Estimated by a model fitted to DFT

{"formula": "PrHg (110)/BaSb2O6 (10-11) interface", "xc": "ML-estimated r²SCAN+rVV10", "remark": "this method failed a lab check: work of separation", "work of separation [J/m²]": 2.59}
{"formula": "Re (0001)/C40-type NbSi2 (0001)", "xc": "ML-estimated r²SCAN+rVV10", "remark": "this method has passed no lab check, and failed one on pairs that react", "work of separation [J/m²]": 4.54}